# Surrogate-model predictions for possibly hypothetical materials

| compound | symmetry | system | method | work function [eV] |
|---|---|---|---|---|
| Mg2Fe3Sb | R-3m | (11-23) surface | ML-r2SCAN | 3.93 |